Rough figures, taken from calculations and perturbed at random

1. monoclinic HfO2 (P21/c), 1NN complex of substitutional La on the Hf site with H at an interstitial site: approximate HSE06 binding energy (positive if they attract) (La_Hf(0) + H_i(+1) → La_Hf–H_i(+1)) 0.04 eV